Surrogate-model predictions

Crystal; Space group; System; Method; Remark; Result
rutile SnO2; P42/mnm; Al on Sn's site next to Mg on Sn's site; ML-predicted hybrid DFT (HSE06); -; pairing energy ((Al_Sn-Mg_Sn)× formed from Al_Sn× + Mg_Sn×, energy cost of separating the pair) 1.01 eV
HfO2; Pca21; interstitial Cr next to interstitial O; ML-hybrid DFT (HSE06); -; pairing energy ((Cr_i-O_i)′′′′ formed from Cr_i′′ + O_i′′, energy cost of separating the pair) 0.1 eV
diamond cubic silicon; Fd-3m, No. 227; Br_Si-Cu_i associate; ML-estimated hybrid DFT (HSE06); shallow levels aren't counted; transition level ε(+/0) measured from the VBM 0.69 eV
zinc-blende gallium arsenide; -; P-on-Ga substitution neighboring a vanadium interstitial; ML-predicted hybrid DFT (HSE06); -; pairing energy ((P_Ga-vanadium_i)× formed from P_Ga× + vanadium_i×, energy cost of separating the pair) 0.98 eV